Rough figures, taken from calculations and perturbed at random

crystal	system	method	remark	position of the -2/-4 level above the VBM [eV]
orthorhombic Si2N2O	P-on-Si substitution with the B_Si substitutional defect as its nearest neighbour	approximate HSE06	some electrons of B_Si–P_Si(-4) may be the host's own; B_Si–P_Si(-4) may not be converged; the host may rearrange around B_Si–P_Si(-4)	6.79